Task: estimate the ML-r2SCAN with HSE06 band edges result for a WGe2/Si(001) stack (remark: this method failed a lab check).
Answer: n-type barrier height 0.52 eV